Approximate values from a learned model for materials that may not exist.

fcc platinum, Rh as a dilute alloying solute by ML-DFT (r2SCAN) -> heat of solution from its element -0.2 eV